Every entry in this file is a machine-learned estimate of what the listed functional would return, not a calculated or measured result. Some random noise has been added.

If you need the binding energy (positive if they attract) (between neutral defects) for Si on Ga's site next to Te on As's site in zinc-blende GaAs (F-43m), surrogate HSE06 hybrid DFT gives -0.05 eV.
When a pair made of an aluminum dopant on a silicon site and a chlorine interstitial defect in Si2N2O (disilicon dinitride oxide) (Cmc21, no. 36) is treated with surrogate HSE06 hybrid DFT, the complex binding energy (positive means attraction) for neutral defects is 1.6 eV.
Surrogate HSE06 hybrid DFT pair binding energy (neutral defects, energy released on pairing) for the tantalum-tungsten pair (Ta(Sn)–W(i)) in rutile tin dioxide (P4_2/mnm, #136): 0.0 eV.
The pairing energy (energy cost of separating the pair) for neutral defects for a vacancy of W next to interstitial Cl in 2H-WSe2 (P63/mmc), according to surrogate HSE06 hybrid DFT, is 0.66 eV.
Evaluating the binding energy Eb (neutral defects, isolated defects minus complex) for Au(Ga)–Ba(Ga) in CuAu-I ordered GaInAs2 (ordered alloy structure) with surrogate HSE06 hybrid DFT gives about 0.7 eV.
When a pair made of chlorine in an interstitial position and chlorine in an interstitial position (Clᵢ–Clᵢ) in wurtzite AlN (P6₃mc) is treated with surrogate HSE06 hybrid DFT, the pair binding energy (neutral pair from neutral constituents, positive if bound) is about 0.62 eV.
With the surrogate HSE06 hybrid DFT functional, the binding energy for neutral pair from neutral constituents (energy cost of separating the pair) for an interstitial vanadium atom paired with hafnium substituting for indium in ZB InP works out to 1.2 eV.
With the surrogate HSE06 hybrid DFT functional, the binding energy of the complex (positive if bound) for neutral defects for the Nb–S complex (Nb_{i}–S_{i}) in cubic BAs works out to 1.4 eV.
Result for the 1NN complex of an adsorbed nickel atom with one lithium atom in place of a host W atom in single-layer WSe2, surrogate HSE06 hybrid DFT level, neutral-pair binding energy (positive when the pair is more stable than its separate neutral parts): about 3.2 eV.
The surrogate HSE06 hybrid DFT data give the E$_{b}$ (energy released on pairing) for neutral defects for the As–Cl complex (As$_\text{P}$–Cl$_\text{P}$) in InP as 0.5 eV.
The surrogate HSE06 hybrid DFT binding energy (positive if they attract) (between neutral defects) for the Cr–H complex (Crᵢ–H(S)) in 2H-WS₂ is 1.32 eV.
At the surrogate HSE06 hybrid DFT level, the E_b (neutral pair from neutral constituents, positive = bound) for Y on Zn's site next to interstitial Ru in wurtzite ZnO (P63mc) is about -0.3 eV.
For Te on O's site next to interstitial vanadium in MgO (Fm-3m), the association energy (neutral pair from neutral constituents, energy cost of separating the pair) expected from surrogate HSE06 hybrid DFT is 1.28 eV.
With exchange and correlation described by surrogate HSE06 hybrid DFT, the complex binding energy for neutral defects (energy cost of separating the pair) for a Ta–Co defect pair (Taᵢ–Co_Sc) in cubic Sc₂O₃ is 4.5 eV.
Entry for the tantalum–tungsten complex (Ta$_{i}$–W$_{i}$) in 2H-WS$_{2}$ (#194): surrogate HSE06 hybrid DFT binding energy for neutral defects (energy cost of separating the pair) = about 1.0 eV.
For Ca on Ge's site next to Si on O's site in alpha-quartz GeO2 (P3121), surrogate HSE06 hybrid DFT gives the binding energy of the complex (isolated defects minus complex) for neutral defects as 7.13 eV.
Estimated pairwise binding energy for platinum substituting for W directly beside the Se vacancy in single-layer WSe2 (remark: all defects neutral) (surrogate HSE06 hybrid DFT): about 1.39 eV.
